Q: What does ML-r²SCAN+U and HSE06 give for NiVTcO7 (space group P-3)?
A: The low-frequency dielectric constant is 8.4.

Q: What does ML-DFT (r2SCAN) give for Pb₃Th (space group Pm3̄m, no. 221)?
A: The ΔEf is -0.31 eV/atom.